Li₂SrHfH₈ (space group P1̄, triclinic) by ML-r²SCAN+rVV10 → average electron effective mass 0.92 mₑ
SmMoAsWN₄ (space group P1̄, triclinic) by ML-r2SCAN meta-GGA → average electron effective mass 1.05 mₑ
Bi₃InSe₆ (space group Cmc2₁, orthorhombic) by ML-r²SCAN+rVV10 → average electron effective mass 0.33 mₑ
CsCu2H3 (space group I41/acd) by ML-r2SCAN meta-GGA → average electron effective mass 0.58 mₑ
C₂₁H₂₁OBi (space group R3, rhombohedral) by ML-r²SCAN+rVV10 → average electron effective mass 3.9 mₑ
Ba2CaSnS4 (space group R-3m) by ML-r²SCAN+rVV10 → average electron effective mass 0.47 mₑ
HoCo(CS)6·4H2O (space group Cmcm) by ML-r²SCAN+rVV10 → average electron effective mass 6.4 mₑ
CsHWI₈ (space group P1̄, triclinic) by ML-r²SCAN+rVV10 → average electron effective mass 1.00 mₑ
Y₂NbO₅ (space group P2₁2₁2₁, orthorhombic) by ML-r2SCAN meta-GGA → average electron effective mass 5.8 mₑ
Sr₄Mg₃H₁₄ (space group P6̄2m, hexagonal) by ML-r2SCAN meta-GGA → average electron effective mass 0.99 mₑ
WS₃O₉ (space group Cc, monoclinic) by ML-r2SCAN meta-GGA → average electron effective mass 6.2 mₑ
Be₃Mn₄Si₃O₁₂Se (space group P4̄3n, cubic) by ML-r²SCAN+U → average electron effective mass 0.47 mₑ
Sr₈Ca₄Zr₃TcN₁₆ (space group Pmn2₁, orthorhombic) by ML-r2SCAN meta-GGA → average electron effective mass 5.7 mₑ
Cs₂CaTl₃FeCl₁₀ (space group Pca2₁, orthorhombic) by ML-r²SCAN+U+rVV10 → average electron effective mass 30 mₑ
Ca₂InGaSe₅ (space group Cmc2₁, orthorhombic) by ML-r²SCAN+rVV10 → average electron effective mass 0.32 mₑ
inverse perovskite Ba₃GeO (space group Pnma, orthorhombic) by ML-r²SCAN+rVV10 → average electron effective mass 0.37 mₑ